Please note that all values here are machine-learned estimates of the indicated method's results, not actual calculations or measurements. Some random noise has been added.

Estimated r2SCAN meta-GGA puts the best-site segregation energy (interface minus semiconductor interior) for substitutional boron on the Ge site at the plane of contact between GdSi (FeB type) and Ge(110) (remark: an idealized interface) at -0.8 eV.
Modelling niobium at an interstitial site adjacent to iron at an interstitial site in alpha-quartz silicon(IV) oxide (No. 154) with estimated HSE06 hybrid DFT, one finds that the binding energy Eb (> 0 is attractive) for neutral pair from neutral constituents is 2.2 eV.
Estimated HSE06 hybrid DFT association energy (positive means attraction) for neutral defects for the complex formed by substitutional copper on the indium site and substitutional hydrogen on the phosphorus site in zincblende InP: 1.4 eV.
The binding energy for neutral defects (positive if bound) that estimated HSE06 hybrid DFT assigns to a complex of a H interstitial and a Re dopant on a Hf site in monoclinic HfO₂ is 4.1 eV.
Going by estimated r2SCAN meta-GGA, the interfacial segregation energy (energy at the preferred interface site, taking the semiconductor interior as zero) for tellurium on the Si sublattice at the interface of SiGe(100) with an overlayer of Cr (remark: an idealized interface) should be -1.8 eV.
In the estimated HSE06 hybrid DFT description of a complex of interstitial vanadium and scandium at the nitrogen position in disilicon dinitride oxide (Si<sub>2</sub>N<sub>2</sub>O) (#36), the E<sub>b</sub> for neutral pair from neutral constituents (positive = bound) is 4.0 eV.
Estimated relaxed separation energy per unit area for an interface holding 2.7 atoms/nm² of chlorine between Fe(110) and HfC(001) (rock salt structure) (remark: not checked against measurements) (estimated r2SCAN meta-GGA): about 1.88 J/m2.
The estimated r2SCAN meta-GGA data give the segregation energy (best interface site versus semiconductor bulk, negative values favour pile-up) for the Na_i defect at the LaIr2 (relaxed from COD 2310884)/Ge(100) interface (remark: an idealized interface) as -1.9 eV.
In estimated r2SCAN meta-GGA, the relaxed separation work (lower of the values for leaving the impurity on the film or on the substrate) associated with the W(110)/HfN(110) (rock salt structure) stack with 12.7 sulfur atoms per square nanometre between the layers (remark: not checked against measurements) is 1.9 J/m2.
Method: estimated r2SCAN meta-GGA; property: work of adhesion (energy per area to part the interface into relaxed surfaces, leaving the impurity where the energy is lower); structure: an interface holding phosphorus at 3.9 atoms per nm² between Cr(110) and CaF2(111) (fluorite structure) (remark: not checked against measurements); value: 0.2 J/m2.
Modelling a single iron interstitial at the boundary between Si(100) and a film of Cr (remark: an idealized interface) with estimated r2SCAN meta-GGA, one finds that the segregation energy (energy change on moving the dopant from inside the semiconductor to its most stable interface site) is -2.2 eV.
